These calculated values have been blurred a little, so none is exact

With approximate hybrid DFT (HSE06), we obtain for the complex formed by N on a lattice site and N on a lattice site in elemental silicon a binding energy of the complex (neutral pair from neutral constituents, positive means attraction) of 2.35 eV. Calculations on Cl on O's site next to Mg on Ga's site in β-Ga2O3 (space group C2/m) with approximate hybrid DFT (HSE06) yield a binding energy of the complex (neutral pair from neutral constituents, positive means attraction) of 4.17 eV. Calculations on the complex formed by Al-site Y and Al-site Y in aluminium nitride with approximate hybrid DFT (HSE06) yield a binding energy of the complex ((Y_Al-Y_Al)′ formed from Y_Al^{×} + Y_Al^{×} + e⁻, positive means attraction) of 0.29 eV. Calculations on the complex formed by an O self-interstitial and In-site Ga in c-diindium trioxide with approximate hybrid DFT (HSE06) yield a binding energy of the complex (neutral pair from neutral constituents, positive means attraction) of 0.36 eV.